Calculated results with some random noise added

zinc-blende AlAs (space group F-43m), Be on Al's site next to Si on Al's site by approximate HSE06 => binding energy of the complex (positive means attraction) for neutral pair from neutral constituents 2.76 eV
cubic Y2O3, Zr–vacancy defect pair (Zr_Y–Vac_Y) by approximate HSE06 (remark: the host may rearrange around Zr_Y–v_Y(+1)) => trap level Et − Ev (1+/2-) 1.61 eV
polar orthorhombic HfO2 (space group #29), migration of the Cr interstitial, q=0, unpaired electrons: 2 by approximate HSE06 (remark: If the spin changes on the way, to 4 unpaired electrons, the barrier in r2SCAN could be as low as 1.75 eV; If the spin changes on the way, to 4 unpaired electrons, the barrier in HSE06 could be as low as 1.60 eV) => migration energy (Em) parallel to [0 0 1] 2.26 eV
CaF2 (space group #225), Na–Y defect pair (Na_Ca–Y_Ca) by approximate HSE06 (remark: the host may rearrange around Na_Ca–Y_Ca(-2); the host may rearrange around Y_Ca(-1)) => binding energy of the complex (positive means attraction) for (Na_Ca–Y_Ca) (q = -2) formed from Na_Ca (q = -1) + Y_Ca (q = -1) -0.58 eV
α-quartz SiO2 (space group #154), P–O defect pair (P_Si–O_i) by approximate HSE06 => trap depth Ec − Et (1+/0) 4.58 eV
diamond cubic Si (space group #227), Te–C defect pair (Te_Si–C_i) by approximate HSE06 (remark: the host may rearrange around Te_Si–C_i(0)) => binding energy of the complex (positive means attraction) for neutral pair from neutral constituents 1.86 eV
NiSi2 (space group Fm-3m), Mg migration by the vacancy mechanism, fluorite-type, on Ni's site, paired with a vacancy of Ni by approximate r2SCAN (remark: In r2SCAN the search met a form with two or more host atoms on other elements' sites, 2.6 eV under the path's top; The r2SCAN search in 96 sites also met a path whose top is at only about 3.5 eV) => 3D migration barrier 3.58 eV
HfZrO4 (space group Pc), Ta on Hf's site next to Y on Hf's site, an ordered alloy by approximate HSE06 => binding energy of the complex (positive means attraction) for neutral pair from neutral constituents 4.23 eV
zinc-blende GaAs (space group #216), B–Se defect pair (B_Ga–Se_As) by approximate HSE06 => binding energy of the complex (positive means attraction) for EF at the CBM 0 eV
alpha-Al2O3 (space group #167), N–vacancy defect pair (N_O–Vac_Al) by approximate HSE06 (remark: N_O–v_Al can rearrange into a lower defect; v_Al can rearrange into a lower defect) => binding energy of the complex (positive means attraction) for neutral pair from neutral constituents 3.63 eV
wurtzite ZnO (space group P63mc), Cl on O's site next to Si on Zn's site by approximate HSE06 => binding energy of the complex (positive means attraction) for EF at the VBM -1.1 eV
bixbyite In2O3, Ga–Sn defect pair (Ga_In–Sn_In) by approximate HSE06 => binding energy of the complex (positive means attraction) for neutral pair from neutral constituents -0.17 eV